Within ML-DFT (r2SCAN), a (11-2)-oriented ZnSc4Si4 surface (C2/m) is found to have a work function of 4.1 eV.
gadolinium oxyhydroxide (P2_1/m) was studied in ML-hybrid DFT (HSE06), where its electronic permittivity equals 3.5.
the interface of CdSe with In0.3125Al0.625Ga0.0625As0.375Sb0.625, (001) orientation, at the in-plane lattice constant of GaSb was studied in ML-HSE06 + SOC (remark: this method failed a lab check), where its electron barrier from the first layer into the second equals 0.9 eV.
largely disordered Pb3Ru on amorphous SiO2 was studied in ML-DFT (r2SCAN) (remark: a learned potential made the glass; this method failed a lab check), where its effective work function equals 3.8 eV.
a (22-1)-oriented TaBa16P7O24N8 surface (Cm) was studied in ML-DFT (r2SCAN), where its ionization potential equals 3.1 eV.
Within ML-r2SCAN+rVV10, Y4BAs3 (P6_3/mmc) is found to have a plasma frequency of 2.3 eV.
ScSbS (P3m1) was studied in ML-DFT (r2SCAN), where its predicted band gap equals 0.0 eV.
Interstitial strontium in SrBa5O6 (C2/m) was studied in ML-r2SCAN with HSE06 band edges (remark: further charges may be stable), where its transition level above valence band (+1/0) equals 3.5 eV.